Machine-learning estimates, not calculations

| Crystal | Space group | System | Theory | Remark | Result |
|---|---|---|---|---|---|
| AlAs | F-43m | Lu migration by the vacancy mechanism, zinc-blende, on Al's site, paired with a vacancy of Al, charge -3 | ML-r2SCAN | - | migration barrier 2.23 eV |
| 4H-SiC | - | Lu–H defect pair (Lu(C)–H(i)) | estimated HSE06 | - | binding energy (Lu(C)^{0} + H(i)^{-1} ⇌ (Lu(C)–H(i))^{-1}, positive = bound) 1.22 eV |
| beta-Si3N4 | P63/m | La on Si's site next to interstitial O | ML-HSE06 | shallow levels aren't counted | (0/-1) level relative to the valence band maximum 1.39 eV |
| wurtzite BeO | P63mc | Cl on O's site next to Zn on Be's site | estimated HSE06 | shallow levels aren't counted | (+2/+1) level relative to the valence band maximum 0.63 eV |
| 2H-WSe2 | - | Fe–Fe defect pair (Fe(W)–Fe(W)) | surrogate HSE06 | - | binding energy (neutral pair from neutral constituents, positive = bound) 0.22 eV |
| zinc-blende ZnSe | - | Co hopping between interstitial positions, neutral | estimated r2SCAN | - | migration barrier 0.26 eV |
| 2H-MoS2 | P63/mmc | Sr on Mo's site next to a vacancy of S | surrogate HSE06 | - | binding energy (neutral pair from neutral constituents, positive = bound) 1.6 eV |
| α-quartz SiO2 | - | Al–Li defect pair (Al(Si)–Li(i)) | ML-estimated HSE06 | shallow levels aren't counted | (+1/0) level's depth below the conduction band minimum 7.47 eV |
| wurtzite GaN | - | Ba–O defect pair (Ba(Ga)–O(N)) | ML-predicted HSE06 | shallow levels aren't counted | (+1/0) level relative to the valence band maximum 0.57 eV |
| α-Al2O3 | R-3c, no. 167 | Hf–Ta defect pair (Hf(Al)–Ta(Al)) | surrogate HSE06 | shallow levels aren't counted | (+3/+2) level's depth below the conduction band minimum 4.13 eV |
| baddeleyite (ZrO2) | - | Ga–Sn defect pair (Ga(Zr)–Sn(Zr)) | ML-estimated HSE06 | shallow levels aren't counted | (+1/0) level relative to the valence band maximum 0.59 eV |
| bixbyite In2O3 | Ia-3 | Be on In's site next to F on O's site | surrogate HSE06 | shallow levels aren't counted | (+1/0) level's depth below the conduction band minimum 1.85 eV |
| zincite (ZnO) | - | Nb–vacancy defect pair (Nb(Zn)–V(Zn)) | surrogate HSE06 | shallow levels aren't counted | (+1/0) level's depth below the conduction band minimum 0.09 eV |
| monoclinic HfO2 | P21/c, no. 14 | C–F defect pair (C(i)–F(i)) | ML-predicted HSE06 | shallow levels aren't counted | (+3/+1) level relative to the valence band maximum 2.93 eV |
| diamond-cubic C | - | V(C)-mediated O(C) diffusion, -2 charge state | surrogate r2SCAN | - | migration barrier 5.94 eV |
| wurtzite AlN | P63mc | As on Al's site next to As on N's site | ML-HSE06 | shallow levels aren't counted | (+2/+1) level's depth below the conduction band minimum 2.57 eV |